Y₂Ti₃O₉ in Pna2₁, no. 33 by ML-DFT-r2SCAN → hole eff. mass 6.0 m₀
MnP₃O₉ in P2₁2₁2₁, no. 19 by ML-r²SCAN+U → hole eff. mass 9.2 m₀
SnGe₄Te₄Se in R3m, no. 160 by ML-DFT-r2SCAN → hole eff. mass 0.187 m₀
Li2ZnCr2CoO8 in Cmc21 by ML-r²SCAN+U → hole eff. mass 5.3 m₀